Surrogate-model predictions

CaF2(110) with a TbNiSb(110) overlayer; estimated r2SCAN+rVV10; work of separation (WoS): 0.8 J m⁻²
Nb3Ge(110) with a Hf3Ge2(110) overlayer; estimated r2SCAN+rVV10; work of separation (WoS): 4.4 J m⁻²